Approximate values from a learned model.

At the ML-DFT (r2SCAN) level, HfTi2O6 [Cm] (at T = 300 K) shows a lattice thermal conductivity κ_pure of isotopically pure material of 2.93 W/m-K.